Machine-learning estimates, not calculations

At the estimated r²SCAN+rVV10 level, Fm-3m La(110) on Pm-3n Mo3Si(100) shows a W_sep of 3.09 J m⁻².
At the estimated r²SCAN+rVV10 level, RuAs2(010) [Pnnm] covered by BiInO3(010) [Pna2_1] shows a W_sep of 1.05 J m⁻².